Surrogate-model predictions

Task: estimate the ML-DFT-HSE06 result for the Y_Hf-Mo_Hf complex in m-HfO2 (remark: shallow levels aren't counted).
Answer: transition level below conduction band (0/-1) 2.21 eV

Task: estimate the surrogate DFT-HSE06 result for the N_i-Sr_Al complex in θ-Al2O3 (C2/m) (remark: shallow levels aren't counted).
Answer: transition level above valence band (-1/-2) 3.77 eV

Task: estimate the ML-DFT-r2SCAN result for diffusion of Si-site Ru via Si vacancies in 4H-SiC (P63mc) (q = +3).
Answer: migration barrier 5.14 eV

Task: estimate the ML-DFT-HSE06 result for the Cu_i-Se_Si complex in diamond cubic Si (Fd-3m).
Answer: binding energy (positive if they attract) (Se_Si(0) + Cu_i(0) → Se_Si–Cu_i(0)) 0.78 eV

Task: estimate the ML-predicted DFT-HSE06 result for the Y_Zr-Lu_Hf complex in ZrHfO4 (Pc) (an ordered alloy).
Answer: binding energy (positive if they attract) (Lu_Hf(+1) + Y_Zr(+1) → Lu_Hf–Y_Zr(+2)) 0.75 eV

Task: estimate the surrogate DFT-HSE06 result for Br on N's site next to Mg on Ga's site in wurtzite GaN (P63mc).
Answer: binding energy (positive if they attract) (Fermi level at the valence band's top) 1.21 eV

Task: estimate the ML-estimated DFT-r2SCAN result for diffusion of Al-site Sb via Al vacancies in wurtzite AlN (P63mc) (q = -1).
Answer: migration barrier 2.96 eV

Task: estimate the ML-predicted DFT-HSE06 result for O on C's site next to interstitial C in C (Fd-3m).
Answer: binding energy (positive if they attract) (Fermi level at mid-gap) 5.34 eV